Learned estimates of DFT results for possibly hypothetical materials (not calculations)

Task: estimate the ML-r²SCAN result for the (001) surface of Fe5Co6Al (No. 71).
Answer: ΔE_H* (r2SCAN) -0.67 eV

Task: estimate the ML model of the study of adsorption in HSE06 (starting from r2SCAN's structures) result for the (001) surface of Ni2Se3 (No. 59).
Answer: adsorption energy E_ads of H at the HSE06 level 0.26 eV

Task: estimate the ML-RPBE result for the (010) surface of Ni34Zn12Te11 (No. 65).
Answer: E_ad of O using RPBE 2.19 eV

Task: estimate the ML-RPBE result for the (001) surface of Zn2Ru9O13 (C2/m).
Answer: E_ad of O using RPBE 1.52 eV